As1 Ga2 S4 in P4/nnc by ML-DD-RSH-CAM with spin-orbit coupling -> predicted band-gap energy 3.22 eV
junction between Al0.5625Ga0.4375As0.6875Sb0.3125 and Al0.875In0.125As (substrate: InP(110)) by ML-HSE06 + SOC (remark: this method failed a lab check) -> conduction band offset (In0.125Al0.875As relative to Al0.5625Ga0.4375As0.6875Sb0.3125) -0.03 eV
Ca1 O6 Pb1 W1 Zn1 in Pc by ML-r2SCAN+rVV10 -> rigidity modulus 52 GPa
Ba3Si deposited on HfO2 by ML-r²SCAN (remark: a learned potential made the glass) -> rigid work of separation 2.40 J/m2
melt-quenched amorphous (TeO2)0.75(TiO2)0.25 by ML-r2SCAN+rVV10 (remark: a learned potential made the glass) -> formation energy -1.62 eV atom⁻¹
orthorhombic strontium hafnium oxide in Pnma, Al atom occupying a Hf lattice site by ML-r2SCAN with HSE06 band edges (remark: further charges may be stable) -> charge-state transition level (0/-1) referenced to the VBM 1.12 eV
Be3 Cu1 Ga1 O5 in R3m by ML-HSE -> predicted band-gap energy 3.59 eV
In4C in I4/mmm by ML-r²SCAN -> formation enthalpy 0.19 eV atom⁻¹
melt-quenched amorphous (WO3)0.91(ZrO2)0.05(SiO2)0.04 by ML-r2SCAN+rVV10 (remark: a learned potential made the glass) -> E 39.9 GPa
ordered Mg0.8Cd0.2O in P21/m by ML-r²SCAN -> bulk modulus 161 GPa
melt-quenched amorphous Si0.6Al0.33Sc0.07O1.309N0.327 by an ML model of a learned potential -> mass per unit volume 2.68 g/cc
melt-quenched amorphous (SnO2)0.516(MgO)0.242(HfO2)0.189(In2O3)0.053 by ML-r2SCAN+rVV10 (remark: a learned potential made the glass) -> density (d) 6.64 g/cc
Be1 N4 Th2 Zn1 in I-4 by ML-r²SCAN -> ion-clamped dielectric constant 7.78
Ir5 Mg1 Nb4(110) surface in P4/mmm by ML-r²SCAN -> work function 4.48 eV
GdScO3(100) covered by V3Sn(100) by ML-r2SCAN+rVV10 with HSE06 band edges (remark: this method failed a lab check; 4f levels left out) -> n-SBH 2.02 eV
MgAs2O6 in C2/c, Pd on Mg's site, in the growth that favours it most by ML-r2SCAN with HSE06 band edges (remark: further charges may be stable) -> ΔH_f (E_F = E_VBM + E_g/2) 0.64 eV
Al2 Mg1 N2 in P63/mmc by ML-r²SCAN -> total (electronic + ionic) dielectric constant 14.4
F6 K1 Mn1 in P-1 by ML-r2SCAN+U and HSE06 -> total (electronic + ionic) dielectric constant 6.34
double-layer Nb3CoSe8 by ML-r2SCAN+rVV10 (remark: this method failed a lab check) -> work of adhesion (W_ad) 0.355 J/m2
junction between InAs and In0.25Ga0.75As0.4375P0.5625 (substrate: InP(001)) by ML-HSE06 + SOC (remark: this method failed a lab check) -> valence band offset (InAs relative to In0.25Ga0.75As0.4375P0.5625) 0.18 eV
NaNbO3/SrZr0.25Ti0.75O3 on CaZrO3(001) by an ML model of a dielectric-dependent hybrid + SOC (remark: this method failed a lab check) -> valence band offset (NaNbO3 relative to SrZr0.25Ti0.75O3) 0.10 eV
Al1 Bi2 Ti3 in P63/mmc, Al_{i} migration, path: the easiest by ML-r2SCAN on a learned potential's paths -> diffusion energy barrier 0.56 eV
B1 Ge1 Na1 O4 in I4/m by ML-r²SCAN -> hole effective mass m_p* 7.2 m_0
Nb3 Pt1(111) surface in Cmme by ML-r²SCAN -> work function 3.95 eV